Properties predicted by machine learning (not calculations):

ML-r²SCAN+rVV10 predicts that the ZnSeO3(Cu2O) homobilayer (remark: this method failed a lab check) has a work of separation of 0.39 J/m².
ML-r²SCAN+rVV10 gives the AgC2NH2I homobilayer (remark: this method failed a lab check) a work of separation of 0.27 J/m².
ML-r²SCAN+rVV10 predicts that the NaNbCl6 homobilayer (remark: this method failed a lab check) has a work of separation of 0.22 J/m².
ML-r²SCAN+rVV10 predicts that the CrAsSe3 homobilayer (remark: this method failed a lab check) has a work of separation of 0.31 J/m².
ML-r²SCAN+rVV10 gives the MnTe homobilayer (remark: this method failed a lab check) a work of separation of 0.32 J/m².
ML-r²SCAN+rVV10 gives the TlSeTi3 homobilayer (remark: this method failed a lab check) a work of separation of 0.44 J/m².
ML-r²SCAN+rVV10 predicts that the TiOBr homobilayer (remark: this method failed a lab check) has a work of separation of 0.23 J/m².
ML-r²SCAN+rVV10 gives bilayer CrVS4 (remark: this method failed a lab check) a work of separation of 0.36 J/m².
ML-r²SCAN+rVV10 gives bilayer YI3 (remark: this method failed a lab check) a work of separation of 0.17 J/m².
ML-r²SCAN+rVV10 predicts that the HfO2 homobilayer (remark: this method failed a lab check) has a work of separation of 0.43 J/m².
ML-r²SCAN+rVV10 predicts that the NbNiTe3 homobilayer (remark: this method failed a lab check) has a work of separation of 0.36 J/m².
ML-r²SCAN+rVV10 gives the LuOCl homobilayer (remark: this method failed a lab check) a work of separation of 0.29 J/m².
ML-r²SCAN+rVV10 gives the YOCl homobilayer (remark: this method failed a lab check) a work of separation of 0.27 J/m².
ML-r²SCAN+rVV10 predicts that bilayer PtTiSe4 (remark: this method failed a lab check) has a work of separation of 0.34 J/m².
ML-r²SCAN+rVV10 gives the AcPS4 homobilayer (remark: this method failed a lab check) a work of separation of 0.25 J/m².
ML-r²SCAN+rVV10 predicts that the ReBr2 homobilayer (remark: this method failed a lab check) has a work of separation of 0.24 J/m².
ML-r²SCAN+rVV10 gives the Sb2S2Se homobilayer (remark: this method failed a lab check) a work of separation of 0.30 J/m².
ML-r²SCAN+rVV10 predicts that bilayer In2Ge2O5(OH)4 (remark: this method failed a lab check) has a work of separation of 0.44 J/m².
ML-r²SCAN+rVV10 predicts that bilayer In2Te5 (group 15) (remark: this method failed a lab check) has a work of separation of 0.28 J/m².
ML-r²SCAN+rVV10 gives the AgNH3I homobilayer (remark: this method failed a lab check) a work of separation of 0.30 J/m².
ML-r²SCAN+rVV10 gives the ZrBr homobilayer (remark: this method failed a lab check) a work of separation of 0.28 J/m².
ML-r²SCAN+rVV10 predicts that the MnS2 homobilayer (remark: this method failed a lab check) has a work of separation of 0.30 J/m².
ML-r²SCAN+rVV10 predicts that bilayer 1T-Nb2CS2 (remark: this method failed a lab check) has a work of separation of 0.39 J/m².
ML-r²SCAN+rVV10 predicts that bilayer PdSeS (remark: this method failed a lab check) has a work of separation of 0.41 J/m².